V₃Mn₈Al [F4̄3m, no. 216] by ML-r2SCAN → phonon-limited resistivity at 300 K 89 μΩ cm
ZrUS [P6₃/mmc, no. 194] by ML-r2SCAN → phonon-limited resistivity at 300 K 60 μΩ cm
Ca₆ZnCo₄Ag₅Sn₁₄ [Pnma, no. 62] by ML-r2SCAN → phonon-limited resistivity at 300 K 74 μΩ cm
IrSe₂ [I4̄, no. 82] by ML-r2SCAN → phonon-limited resistivity at 300 K 112 μΩ cm
MgSc₁₂Te₆Ir₆Se₂ [Cmc2₁, no. 36] by ML-PBEsol+SOC → phonon-limited resistivity at 300 K 101 μΩ cm
FeB₄ [P6₃/mmc, no. 194] by ML-r2SCAN → phonon-limited resistivity at 300 K 25.6 μΩ cm
Hf₂GaN [P6₃/mmc, no. 194] by ML-r2SCAN → phonon-limited resistivity at 300 K 22.8 μΩ cm
Ca8Si [P-62m] by ML-r2SCAN → phonon-limited resistivity at 300 K 36.2 μΩ cm
W₂NiB₂ [Immm, no. 71] by ML-r2SCAN → phonon-limited resistivity at 300 K 22.1 μΩ cm
La₂MoN₃ [P2₁/m, no. 11] by ML-r2SCAN → phonon-limited resistivity at 300 K 101 μΩ cm
NaFeP [P4/nmm, no. 129] by ML-PBEsol → phonon-limited resistivity at 300 K 45.5 μΩ cm
MoTcAl [P4/nmm, no. 129] by ML-r2SCAN → phonon-limited resistivity at 300 K 20.6 μΩ cm
ordered Cs₀.₅Rb₁.₅Hg [P3̄m1, no. 164] by ML-r2SCAN → phonon-limited resistivity at 300 K 58 μΩ cm
ScTiGe [Cmcm, no. 63] by ML-PBEsol → phonon-limited resistivity at 300 K 55 μΩ cm
ScPt₂Sn [P6₃/mmc, no. 194] by ML-r2SCAN → phonon-limited resistivity at 300 K 18.8 μΩ cm
VZn3 [P4/mmm] by ML-r2SCAN → phonon-limited resistivity at 300 K 18.3 μΩ cm
NiPd₃ [Cm, no. 8] by ML-r2SCAN → phonon-limited resistivity at 300 K 7.3 μΩ cm
Tb₂PtZn [P2₁/m, no. 11] by ML-r2SCAN → phonon-limited resistivity at 300 K 48 μΩ cm
Hf₄Sc₄P₂C₃ [Pmm2, no. 25] by ML-r2SCAN → phonon-limited resistivity at 300 K 49 μΩ cm
RuRh₃Be₁₆Al₄ [P4̄3m, no. 215] by ML-PBEsol → phonon-limited resistivity at 300 K 19.1 μΩ cm
Zr₃V₃Si₈ [P4₂/nmc, no. 137] by ML-r2SCAN → phonon-limited resistivity at 300 K 74 μΩ cm
Sc3PtIn2 [Cmmm] by ML-r2SCAN → phonon-limited resistivity at 300 K 41.6 μΩ cm
LuZn₂Cu₂Be [Cmmm, no. 65] by ML-r2SCAN → phonon-limited resistivity at 300 K 11.9 μΩ cm
Pd₂TlIn₂ [P3̄m1, no. 164] by ML-r2SCAN → phonon-limited resistivity at 300 K 9.9 μΩ cm
SrNiRh [Imma, no. 74] by ML-r2SCAN → phonon-limited resistivity at 300 K 29.6 μΩ cm
UCo₂ [Fd3̄m, no. 227] by ML-r2SCAN → phonon-limited resistivity at 300 K 36.0 μΩ cm
Pd₅Ga₃ [Pbam, no. 55] by ML-r2SCAN → phonon-limited resistivity at 300 K 32.1 μΩ cm
HfAlCuSi [P1, no. 1] by ML-r2SCAN → phonon-limited resistivity at 300 K 18.6 μΩ cm
La₃Sb₄Ir₃ [Pc, no. 7] by ML-PBEsol+SOC → phonon-limited resistivity at 300 K 126 μΩ cm
hexagonal MoP by ML-PBEsol → phonon-limited resistivity at 300 K 9.8 μΩ cm
ZnNi₄Se₂O₂ [P6₃/mcm, no. 193] by ML-r2SCAN → phonon-limited resistivity at 300 K 66 μΩ cm
Zn₃CrPt₉Au₃ [P2/m, no. 10] by ML-PBEsol+SOC → phonon-limited resistivity at 300 K 28.4 μΩ cm